Learned estimates of DFT results for real and hypothetical materials (not first-principles results):

When the (111) surface of ZrTaCo2 (Fm-3m) is calculated with ML-r2SCAN meta-GGA, the surface energy γ is 2.43 J/m^2. When the (110) surface of InTi2Se4 (Fd-3m) is calculated with ML-r2SCAN meta-GGA, the surface energy γ is 0.49 J/m^2. We ran ML-r2SCAN meta-GGA on GeTiTaNb3O8N4 (100) (#4) and found that its surface energy γ is 1.27 J/m^2. When the (111) surface of Pb4Mn2Ti2O11 (P42/mmc) is calculated with ML-r2SCAN meta-GGA, the surface energy γ is 0.74 J/m^2. We ran ML-r2SCAN+rVV10 on Cs2SeS4 (100) (#12) and found that its surface energy γ is 0.25 J/m^2. We ran ML-r2SCAN meta-GGA on the (10-10) surface of Fe6NiGe2 (P-62m) and found that its surface energy γ is 1.74 J/m^2. When the (701) surface of CaSiAs2 (C222) is calculated with ML-r2SCAN meta-GGA, the surface energy γ is 0.60 J/m^2. When Zn2AuSr3 (102) (#62) is calculated with ML-r2SCAN meta-GGA, the surface energy γ is 0.53 J/m^2. We ran ML-r2SCAN+rVV10 on C2SO4F4 (001) (#5) and found that its surface energy γ is 0.10 J/m^2. When Ti2Se3 (11-1) (#3) is calculated with ML-r2SCAN meta-GGA, the surface energy γ is 0.48 J/m^2. We ran ML-r2SCAN+rVV10 on BeLiRbSbP (113) (#115) and found that its surface energy γ is 0.51 J/m^2. When the (001) surface of KBH4 (P42/nmc) is calculated with ML-r2SCAN meta-GGA, the surface energy γ is 0.13 J/m^2. We ran ML-r2SCAN meta-GGA on the (10-2) surface of Ca3InO6 (P21/c) and found that its surface energy γ is 0.83 J/m^2. When Pd3Ge (111) (#15) is calculated with ML-DFT (PBEsol), the surface energy γ is 1.53 J/m^2. We ran ML-r2SCAN meta-GGA on ordered Ba0.5Ca2.5Sn (011) (#71) and found that its surface energy γ is 0.55 J/m^2. When MnCs2O4 (010) (#70) is calculated with ML-r2SCAN meta-GGA, the surface energy γ is 0.18 J/m^2.